Surrogate-model predictions

ML-r2SCAN+rVV10 gives the F-43m GaSb(111)B/R-3m TlSbTe2(0001) interface an interfacial work of separation of 0.54 J m-2. ML-r2SCAN+rVV10 gives P63/mmc Lu(10-11) on P4/nmm LaOF(101) (remark: this method failed a lab check: work of separation) an interfacial work of separation of 1.4 J m-2. ML-r2SCAN+rVV10 gives the P21/c TaON(11-1)/P-4m2 HgCdTe2(001) [zincblende (100)] interface an interfacial work of separation of 0.37 J m-2. ML-r2SCAN+rVV10 gives Ti(0001) on BeO(10−10) (wurtzite structure) (remark: this method failed a lab check: a work of adhesion's change between two substrates) an interfacial work of separation of 1.34 J m-2. ML-r2SCAN+rVV10 predicts that the P21/c LaTaO4(100)/P-4m2 AlInP2(100) [zincblende (110)] interface has an interfacial work of separation of 1.33 J m-2. ML-r2SCAN+rVV10 predicts that Al(111) on top of lithiophosphate-type Li3PO4(110) (remark: this method failed a lab check: a work of adhesion's change between two substrates) has an interfacial work of separation of 0.55 J m-2. ML-r2SCAN+rVV10 gives I41md TaAs(101) on P4/mbm Hf3Si2(111) an interfacial work of separation of 3.77 J m-2. ML-r2SCAN+rVV10 predicts that the Pnnm In4Te3(010)/I-42d AgInTe2(110) interface has an interfacial work of separation of 0.33 J m-2. ML-r2SCAN+rVV10 gives the P3221 SiO2(01-11)/Fm-3m Rb2PtCl6(100) interface an interfacial work of separation of 0.2 J m-2. ML-r2SCAN+rVV10 gives Pm-3m HfRu(100) on Cmc21 WP2(010) an interfacial work of separation of 4.17 J m-2. ML-r2SCAN+rVV10 gives Nb(110) on top of anti-CdI2-type Nb2C(0001) (remark: this method has passed no lab check, and failed one on pairs that react) an interfacial work of separation of 5.07 J m-2. ML-r2SCAN+rVV10 predicts that Au(001) on top of wurtzite-type BeO(11−20) (remark: this method failed a lab check: a work of adhesion's change between two substrates) has an interfacial work of separation of 0.56 J m-2. ML-r2SCAN+rVV10 predicts that Im-3m Li(110) on Pnma TiB(001) has an interfacial work of separation of 2.57 J m-2. ML-r2SCAN+rVV10 predicts that I4/mcm Nb5Si3(101) on P63/mmc Dy(10-10) has an interfacial work of separation of 3.13 J m-2. ML-r2SCAN+rVV10 predicts that the P63/mmc MnBi(10-10)/P63mc CdS(11-20) interface (remark: this method failed a lab check: work of separation) has an interfacial work of separation of 0.58 J m-2. ML-r2SCAN+rVV10 predicts that the Fd-3m LaRh2(110)/I4/m Hf5Te4(100) interface has an interfacial work of separation of 2.03 J m-2. ML-r2SCAN+rVV10 gives the I4/m Zr5Te4(100)/R-3m RbErO2(10-14) interface (remark: this method failed a lab check: work of separation) an interfacial work of separation of 0.52 J m-2. ML-r2SCAN+rVV10 gives the Pm-3m ErMg(110)/Cmce KO(111) interface (remark: this method failed a lab check: work of separation) an interfacial work of separation of 0.6 J m-2. ML-r2SCAN+rVV10 predicts that the Fm-3m CaSe(100)/P-4m2 AlInAs2(100) [zincblende (110)] interface has an interfacial work of separation of 0.36 J m-2. ML-r2SCAN+rVV10 predicts that the P42/n Zr3Si(110)/P42/mnm MgF2(100) interface (remark: this method failed a lab check: work of separation) has an interfacial work of separation of 1.09 J m-2. ML-r2SCAN+rVV10 predicts that Co(0001) on top of ZrO2(100) (polar orthorhombic hafnia type) (remark: this method failed a lab check: a work of adhesion's change between two substrates) has an interfacial work of separation of 1.48 J m-2. ML-r2SCAN+rVV10 gives the Fm-3m YSb(100)/Fm-3m Co2MnGe(110) interface an interfacial work of separation of 2.03 J m-2. ML-r2SCAN+rVV10 predicts that Na(110) on top of B-terminated CuAl2-type Mo2B(001) (remark: this method has passed no lab check, and failed one on pairs that react) has an interfacial work of separation of 1.63 J m-2. ML-r2SCAN+rVV10 gives the Cmce CoGe2(110)/F-43m CdS(100) interface (remark: this method failed a lab check: work of separation) an interfacial work of separation of 1.94 J m-2. ML-r2SCAN+rVV10 predicts that P63/mmc Hf(0001) on Imm2 SrSi6N8(010) (remark: this method failed a lab check: work of separation) has an interfacial work of separation of 3.45 J m-2. ML-r2SCAN+rVV10 predicts that the I-43d Cu15Si4(110)/F-43m BAs(110) interface (remark: this method failed a lab check: work of separation) has an interfacial work of separation of 2.06 J m-2. ML-r2SCAN+rVV10 predicts that the I4/m Ta4N5(100)/R-3m Bi2Se3(0001) interface (remark: this method failed a lab check: work of separation) has an interfacial work of separation of 1.57 J m-2. ML-r2SCAN+rVV10 predicts that the Pm-3m LaPd3(100)/Pnma SrRuO3(010) interface has an interfacial work of separation of 3.54 J m-2. ML-r2SCAN+rVV10 predicts that the I4/mcm Ni2B(110)/Pm-3m Ni3Ge(110) interface has an interfacial work of separation of 5.31 J m-2. ML-r2SCAN+rVV10 predicts that R-3m AgScO2(0001) on P63/mmc Na3Sb(0001) has an interfacial work of separation of 2.28 J m-2. ML-r2SCAN+rVV10 gives K(110) on top of Ga2O3(100) (β-gallia type) (remark: this method failed a lab check: a work of adhesion's change between two substrates) an interfacial work of separation of 0.77 J m-2. ML-r2SCAN+rVV10 predicts that the Pnma PdSi(101)/Fm-3m Al(100) interface has an interfacial work of separation of 2.41 J m-2.